Rough figures, taken from calculations and perturbed at random

compound  symmetry  case  method  remark  result
anatase (TiO2)  -  1NN complex of a single Al atom replacing Ti with the Nb_Ti substitutional defect  approximate HSE06  -  complex binding energy for total charge +1 -0.12 eV
rutile GeO2  -  Ga_Ge substitution beside Ga in place of one Ge atom  approximate HSE06  -  charge-conserving binding energy for Ga_Ge(0) + Ga_Ge(0) → Ga_Ge–Ga_Ge(0) 0.11 eV
rutile SnO2  P42/mnm  N on O's site next to Zn on Sn's site  approximate HSE06  -  +2/0 level below the conduction band minimum 0.98 eV
monoclinic HfO2  P21/c  Ca on the Hf site next to Lu in place of one Hf atom  approximate HSE06  the host may rearrange around Ca_Hf–Lu_Hf(-1); the host may rearrange around Ca_Hf(0)  energy lowering upon pairing, Ca_Hf(0) + Lu_Hf(-1) → Ca_Hf–Lu_Hf(-1) 0.27 eV
zinc-blende InP  -  nearest-neighbor pair of Si on the In site and Se replacing a P atom  approximate HSE06  -  neutral complex dissociation energy -0.36 eV
β-Ga2O3  -  Ge_Ga substitution next to Ge replacing a Ga atom  approximate HSE06  -  binding energy evaluated at the conduction band's bottom -0.1 eV
wurtzite GaN  -  mobile interstitial Mo in charge state +2, unpaired electrons: 2  approximate HSE06  -  migration barrier (within the (0 0 1) plane) 1.4 eV
diamond cubic Si  -  interstitial Co  approximate HSE06  -  transition level for +1/0 relative to the VBM 1.01 eV